Surrogate-model predictions

- orthorhombic BiInO<sub>3</sub>(010) with an orthorhombic PtGe<sub>2</sub>(110) overlayer: surrogate r2SCAN+rVV10 (remark: this method failed a lab check: work of separation) work of separation 1.3 J/m²
- C-terminated W<sub>2</sub>C(110) (ζ-Fe2N type) with an Ag(001) overlayer: surrogate r2SCAN+rVV10 (remark: this method has passed no lab check, and failed one on pairs that react) work of separation 2.2 J/m²
- rock-salt LiF(100) with a cubic SrMg(100) overlayer: surrogate r2SCAN+rVV10 (remark: this method failed a lab check: work of separation) work of separation 0.3 J/m²
- orthorhombic Ru<sub>2</sub>Si(010) with a fluorite-type NiSi<sub>2</sub>(110) overlayer: surrogate r2SCAN+rVV10 work of separation 3.7 J/m²